Approximate values from a learned model (not first-principles results)

| Crystal | Space group | Case | Theory | Remark | Result |
|---|---|---|---|---|---|
| CuO₅OsPb | C2/c, no. 15 | - | ML-r²SCAN+U | - | predicted band gap Eg 0.06 eV |
| Al₁₀Ca₂MnPtRh₂ | P3m1, no. 156 | - | ML-r2SCAN meta-GGA | - | direction-averaged coefficient of linear thermal expansion (CLTE) at room temperature 10.7 ppm/K |
| Ti | P6₃/mmc, no. 194 | dilute Al impurity | ML-r2SCAN meta-GGA | - | enthalpy of solution from the pure element -1.01 eV |
| ML platinum diselenide in contact with vanadium nitride (100) | - | - | ML-r²SCAN+rVV10 with HSE06 band edges | this method failed a lab check | n-type barrier height 0.52 eV |
| P₂₇TlY₂₆ | F-43m, no. 216 | - | ML-r²SCAN+rVV10 | - | shear modulus μ 47.0 GPa |
| amorphous Hf74Fe26 oxide | - | - | ML-r2SCAN meta-GGA | a learned potential made the glass | low-frequency dielectric constant 18.8 |
| BaO₄Tb₂ | Cmcm, no. 63 | - | ML-HSE06 hybrid DFT | 4f levels left out | predicted band gap Eg 4.31 eV |
| BaErF5 | P21 | - | ML-r2SCAN meta-GGA | - | εs 10.7 |
| Al₂B₈Bi₁₀Pt₄Ru₁₈Ti₉ | Cmmm, no. 65 | - | ML-r2SCAN meta-GGA | - | predicted band gap Eg 0.00 eV |
| interface of gallium arsenide with Ga₀.₃₁₂₅Al₀.₆₈₇₅As, pseudomorphic on InAs(001) | - | - | ML-HSE06 + spin-orbit coupling | this method failed a lab check | valence band step from Al₀.₆₈₇₅Ga₀.₃₁₂₅As to GaAs 0.37 eV |
| FeNi3Al2 | P4/mmm | - | ML-r2SCAN meta-GGA | - | shear modulus μ 76 GPa |
| Be₃MgO₄(114) slab | I-42m, no. 121 | from the bulk band edges | ML-HSE06 hybrid DFT | - | ionisation energy 7.43 eV |